Machine-learning estimates, not calculations

Al (001) on Ta3N5 (110) | ML-predicted r2SCAN+rVV10 (remark: this method failed its lab check) | separation work 1.38 J m⁻²
hexagonal WC (10-10) on cubic HoMg (100) | ML-predicted r2SCAN+rVV10 | ideal work of separation (W_sep) 3.87 J m⁻²
Cd (0001) on ZnTiO3 (10−14) | ML-predicted r2SCAN+rVV10 (remark: this method failed a lab check: a work of adhesion's change between two substrates) | separation work 0.6 J m⁻²
tetragonal Cu2ZnSiTe4 (103) on tetragonal Cu2CdGeSe4 (103) | ML-predicted r2SCAN+rVV10 | ideal work of separation (W_sep) 1.26 J m⁻²